Calculated results with some random noise added

{"formula": "cubic In2O3", "case": "nitrogen atom occupying an oxygen lattice site complexed with a germanium atom occupying an indium lattice site", "xc": "approximate HSE06", "association energy (energy cost of separating the pair) for (Ge_In-N_O)× formed from Ge_In• + N_O′ [eV]": 0.68}
{"formula": "zinc-blende Si0.5Ge0.5", "sg": "F-43m", "case": "tin atom occupying a germanium lattice site complexed with a phosphorus atom occupying a silicon lattice site, long-range-ordered alloy", "xc": "approximate HSE06", "remark": "P_Si–Sn_Ge(+1) can rearrange into a lower defect; P_Si(+1) can rearrange into a lower defect; Sn_Ge(0) can rearrange into a lower defect", "association energy (energy cost of separating the pair) for (P_Si-Sn_Ge)• formed from P_Si• + Sn_Ge× [eV]": 0.6}
{"formula": "h-BN", "case": "nitrogen-site vacancy complexed with a carbon atom occupying a boron lattice site", "xc": "approximate HSE06", "remark": "C_B–v_N can rearrange into a lower defect", "association energy (energy cost of separating the pair) for (C_B-V_N)′′ formed from C_B′ + V_N′ [eV]": 3.85}
{"formula": "2H-MoS2", "sg": "P63/mmc", "case": "Nb on Mo's site next to a vacancy of S", "xc": "approximate HSE06", "association energy (energy cost of separating the pair) for Fermi energy at the valence band edge [eV]": 0.31}
{"formula": "rhombohedral perovskite LaAlO3", "case": "lanthanum-site vacancy complexed with a hafnium atom occupying an aluminum lattice site", "xc": "approximate HSE06", "remark": "the host may rearrange around Hf_Al–v_La(0)", "association energy (energy cost of separating the pair) for neutral pair from neutral constituents [eV]": 5.34}
{"formula": "rutile GeO2", "sg": "P4_2/mnm", "case": "silicon atom occupying a germanium lattice site complexed with a gallium atom occupying a germanium lattice site", "xc": "approximate HSE06", "association energy (energy cost of separating the pair) for neutral pair from neutral constituents [eV]": -0.06}
{"formula": "HfSiO4", "sg": "I41/amd", "case": "P on Si's site next to a vacancy of Si", "xc": "approximate HSE06", "remark": "P_Si–v_Si(+1) can rearrange into a lower defect; P_Si–v_Si can rearrange into a lower defect; v_Si(0) can rearrange into a lower defect; v_Si can rearrange into a lower defect", "association energy (energy cost of separating the pair) for (P_Si-V_Si)• formed from P_Si• + V_Si× [eV]": 0.62}
{"formula": "α-quartz SiO2", "case": "zirconium atom occupying a silicon lattice site complexed with a carbon atom occupying a silicon lattice site", "xc": "approximate HSE06", "association energy (energy cost of separating the pair) for (C_Si-Zr_Si)′ formed from C_Si× + Zr_Si′ [eV]": 1.6}